Neural-network predictions for known or invented materials (not simulated directly):

formula & space group & theory & result \\
\hline
LiIrSe2 & P-3m1 & ML-DFT-r2SCAN & cohesion energy 4.13 eV/atom \\
rhombohedral La$_{4}$ZnRuAl$_{2}$ & R$\bar{3}$m & ML-DFT-r2SCAN & unscreened free-carrier plasma energy ħω_p 2.91 eV \\
tetragonal Ta$_{4}$N$_{5}$(100) on top of monoclinic NbSe$_{3}$(10$\bar{1}$) & - & ML-r2SCAN+rVV10 & ΔΦ (film relative to the substrate) -1.58 eV \\
ThNI & R-3m & ML-DFT-r2SCAN & bulk modulus under hydrostatic loading 32 GPa \\